Estimates, from a fitted model

Columns: ML-estimated Debye temperature [kelvins]; ML-estimated Young's modulus E [GPa]; ML-estimated ΔH_f [eV/atom]
Sr3Ta2Zn0.4Ni0.6O9: 406, 180, -3.1
AlCoGe (No. 194): 458, 180, -0.35
La0.13Pr0.87As: 277, 110, -1.6
Ag3Bi3S2Se6W: 165, 47, -0.32
Co0.93Ni0.07Sb3: 303, 150, -0.16
Ga2Nb: 390, 200, -0.32
GdCuGe3: 294, 110, -0.49
CaCr2Sb2 (No. 139): 226, 60, -0.41
Al3Ba2Pd: 236, 60, -0.54
BaPtTa: 153, 67, -0.51
CoMnNi3: 427, 210, -0.14
Ba3Ge0.05Si3.95: 242, 49, -0.52
EuP2Sr2: 257, 67, -1.3
CCr6Rh6: 424, 270, -0.15
DyRh2Ge2C: 308, 150, -0.62
In2CuS4: 252, 63, -0.64
AlLi4 (No. 198): 406, 28, -0.11
CoInMnRh: 283, 150, -0.29
LaSr0.19Ba0.81NiO4 (No. 139): 359, 150, -2.7
Fe2.92Ge1.02Te1.92S0.08: 213, 62, -0.17
CaGe3Ir (No. 107): 250, 90, -0.54
HfIrSb: 274, 200, -1.0
Cu5Sb2: 278, 100, -0.04
Er2MnSi3: 378, 180, -0.72